Ga1 Tb1 (space group Pm-3m); ML-r2SCAN; Re(ε) at 633 nm: -2.4
F1 K1 Mn1 Mo1 O4 (space group Pna2_1), neutral V_K, K-rich growth conditions; ML-r2SCAN; unrelaxed E_form: 4.39 eV